Machine-learning estimates, not calculations

[ML-estimated r2SCAN+rVV10] anti-ThCr2Si2-type Gd2BiO2(001)/chalcopyrite-type CuPN2(101) interface (remark: this method failed a lab check: work of separation): work of separation (WoS) = 3.08 J/m²
[ML-estimated r2SCAN+rVV10] cubic LaPt2(111)/cubic V3Ge(100) interface: work of separation (WoS) = 3.37 J/m²
[ML-estimated r2SCAN+rVV10] cubic SiC2N4(100)/orthorhombic SrZnO2(101) interface: work of separation (WoS) = 0.8 J/m²
[ML-estimated r2SCAN+rVV10] Pm-3m SrHg(111) on P4/nmm LaOBr(001) (remark: this method failed a lab check: work of separation): work of separation (WoS) = 0.44 J/m²